Machine-learning estimates, not calculations

compound	functional	remark	work of separation [J/m²]
Pnma IrGe(011) on Cmcm ScGe2(001)	estimated r2SCAN+rVV10	-	2.34
LaCu$_{2}$(10$\bar{1}$0) [P6/mmm]/Hf$_{2}$Te(001) [C2/m] interface	estimated r2SCAN+rVV10	-	1.63
BiVO$_{4}$(110) [C2/c]/AlTaO$_{4}$(010) [Pbcn] interface	estimated r2SCAN+rVV10	-	1.11
LiAlSi(110) [F$\bar{4}$3m]/SrF$_{2}$(110) [Fm$\bar{3}$m] interface	estimated r2SCAN+rVV10	-	0.98
IrO$_{2}$(101) [P4$_{2}$/mnm]/SrGa$_{4}$(103) [I4/mmm] interface	estimated r2SCAN+rVV10	-	2.76
ScB$_{2}$(11$\bar{2}$0) [P6/mmm]/HoHg(110) [Pm$\bar{3}$m] interface	estimated r2SCAN+rVV10	-	3.19
Sn(100) [I4$_{1}$/amd]/Ag$_{2}$F(01$\bar{1}$1) [P$\bar{3}$m1] interface	estimated r2SCAN+rVV10	-	1.27
CdTe(110) [F$\bar{4}$3m]/Ca$_{3}$SiO(100) [Pnma] interface	estimated r2SCAN+rVV10	-	1.27
P4/nmm SnO(001) on I-42m Cu2ZnSiTe4(001)	estimated r2SCAN+rVV10	-	0.4
ZrGe$_{2}$(021) [Cmcm]/Ir$_{3}$Ge$_{7}$(110) [Im$\bar{3}$m] interface	estimated r2SCAN+rVV10	-	2.1
W$_{5}$Si$_{3}$(101) [I4/mcm]/KBrO$_{3}$(11$\bar{2}$0) [R3m] interface	estimated r2SCAN+rVV10	this method failed a lab check: work of separation	3.53
Cmcm BaPd(111) on P3221 SiO2(10-10)	estimated r2SCAN+rVV10	this method failed a lab check: work of separation	2.43